Every entry in this file is a machine-learned estimate of what the listed functional would return, not a calculated or measured result. Some random noise has been added.

Note on the Be-Zr pair (Be_Ge–Zr_i) in rutile germanium dioxide (P42/mnm): binding energy (neutral pair from neutral constituents, energy released on pairing) with surrogate HSE06 is about 8.60 eV.
The surrogate HSE06 prediction for the binding energy (positive if they attract) (between neutral defects) of a complex of a Sb atom occupying a N lattice site and a Br atom occupying a N lattice site in beta-trisilicon tetranitride is 0.6 eV.
The surrogate HSE06 pair binding energy (positive means attraction) for neutral pair from neutral constituents for Na on Hf's site next to interstitial Hf in HfO2 (Pca21) is 8.0 eV.
If you need the Eb for neutral pair from neutral constituents (> 0 is attractive) for bismuth replacing oxygen complexed with a nitrogen interstitial in cuprite (Cu2O), surrogate HSE06 gives 1.14 eV.
In this work, the binding energy E$_{b}$ for neutral pair from neutral constituents (energy cost of separating the pair) for Ba on Al's site next to interstitial Li in rhombohedral LaAlO3 (R-3c) at the surrogate HSE06 level is about 4.54 eV.
With exchange and correlation described by surrogate HSE06, the pair binding energy (energy cost of separating the pair) for neutral defects for a P–Pd defect pair (P_Ga–Pd_Ga) in gallium antimonide-I is 1.0 eV.
The value we adopt for the surrogate HSE06 binding energy of the complex for neutral defects (positive = bound) of Si on Al's site next to interstitial Mo in α-Al2O3 (R-3c) is 1.0 eV.
Going by surrogate HSE06, the binding energy E_b for neutral pair from neutral constituents (> 0 is attractive) for the H-Mn pair (H(i)–Mn(i)) in zinc telluride (ZnTe) should be 2.2 eV.
For Br on As's site next to Re on Ga's site in CuAu-I ordered InGaAs2 (P-4m2, an ordered alloy), surrogate HSE06 gives the binding energy (positive if they attract) (between neutral defects) as -0.2 eV.
